ML-r2SCAN with HSE06 band edges predicts that V on Co's site in InCoO3 [Pnma] (remark: further charges may be stable) has a (+1/0) charge transition level above the VBM of 2.5 eV.
ML-r2SCAN+rVV10 predicts that InTa2Se4 [P63/mmc] has an estimated band-gap energy of 0.0 eV.
ML-r2SCAN+rVV10 with HSE06 band edges predicts that a film of Zn(0001) on Ca-terminated CaSnO$_3$(010) has an electron Schottky barrier of 0.6 eV.
ML-r2SCAN+rVV10 with HSE06 band edges gives tetragonal SnO$_2$(100) covered by cubic BAs(110), coincidence cell 2 an E$_v$(film) - E$_v$(substrate) of 3.1 eV.
ML-r2SCAN meta-GGA predicts that Hf$_3$Ge$_2$ on a ZnS(110) substrate has an areal energy density of the interface of 0.3 J m-2.
ML-r2SCAN+rVV10 with HSE06 band edges predicts that iodine at the selenium position (I$_{\mathrm{Se}}$) in ordered Hg$_{0.25}$Cd$_{0.75}$Se [I$\bar{4}$2m] (at the allowed chemical potentials that minimize its formation energy) (remark: further charges may be stable) has a formation energy ΔE$_f$ with the Fermi level at the center of the bandgap of 0.3 eV.
ML-r2SCAN meta-GGA gives Mn4Co3 [I4/mmm] an estimated band-gap energy of 0.0 eV.
ML-r2SCAN meta-GGA gives the (010) surface of BeSi3Ge2 [Cmc21] a VBM depth below vacuum of 4.9 eV.